crystalline Zr3TaC4 on amorphous Al2O3 was studied in ML-r2SCAN (remark: a learned potential made the glass; this method failed a lab check), where its effective work function equals 4.0 eV.

Ir$_2$CaS$_5$ (P-1) was studied in ML-r2SCAN+rVV10, where its predicted band gap equals 0.4 eV.